tetragonal Na₂SnF₆ in P4₂/mnm, #136, evaluated at temperature T = 300 K by ML-r2SCAN => median speed (heat carriers) 2.10 km/s
orthorhombic Al₂Te₂S in Imm2, #44, evaluated at temperature T = 300 K by ML-r²SCAN+rVV10 => median speed (heat carriers) 1.99 km/s
hexagonal ZrPtBr₈ in P6₃, #173, evaluated at temperature T = 300 K by ML-r²SCAN+rVV10 => median speed (heat carriers) 1.218 km/s
cubic Mg₅Mn₃Ga₂Si₃O₂₀ in Ia3̄d, #230, evaluated at temperature T = 300 K by ML-r2SCAN => median speed (heat carriers) 3.32 km/s
monoclinic Lu₄GeO₈ in C2/m, #12, evaluated at temperature T = 300 K by ML-r2SCAN => median speed (heat carriers) 2.67 km/s
Sr8Ca4S3O9 in P-1, at 300 K by ML-r²SCAN+rVV10 => median speed (heat carriers) 2.97 km/s
monoclinic CaSnSiS₄ in P2₁/m, #11, evaluated at temperature T = 300 K by ML-r²SCAN+rVV10 => median speed (heat carriers) 2.01 km/s
monoclinic PbCoP₄O₁₂ in C2/c, #15, evaluated at temperature T = 300 K by ML-r²SCAN+U => median speed (heat carriers) 1.89 km/s